Estimates for ideal, clean interfaces

NdSe(100) on MgCu₂(111) | ML-estimated r²SCAN+rVV10 | ideal work of separation (W_sep) 1.68 J/m^2
Mo₃Te₄(01-12) on TiSi₂(010) (Cmcm) | ML-estimated r²SCAN+rVV10 | ideal work of separation (W_sep) 1.28 J/m^2